Estimated by a model fitted to DFT

4H-SiC, single Ru atom replacing Si and a single Ti atom replacing Si on neighbouring sites; estimated HSE06; binding energy evaluated at mid-gap 0.24 eV
alpha-Al2O3, Li_Al-P_Al complex; surrogate HSE06; binding energy for Li_Al(-1) + P_Al(+2) → Li_Al–P_Al(+1) 1.49 eV
polar orthorhombic HfO2, complex of substitutional Cd on the Hf sublattice and Ta substituting for Hf; ML-HSE06; binding energy (attraction positive) for Cd_Hf(-2) + Ta_Hf(-5) → Cd_Hf–Ta_Hf(-7) -1.18 eV
C (Fd-3m), complex of one In atom in place of a host C atom and Sn substituting for C at nearest-neighbour separation; ML-estimated HSE06; pair binding energy at total charge -1 -2.12 eV
α-quartz SiO2, Cd substituting for Si and the As-on-Si substitution side by side; ML-predicted HSE06; pair binding energy at total charge -3 -1.27 eV
hexagonal GaN, nearest-neighbor pair of substitutional Mg on the Ga sublattice and substitutional As on the Ga sublattice; ML-HSE06; binding energy for E_F pinned at the valence band's top 0.9 eV
w-AlN, 1NN complex of an interstitial K atom with La at a site normally held by Al; ML-estimated HSE06; binding energy with pair and constituents neutral 0.32 eV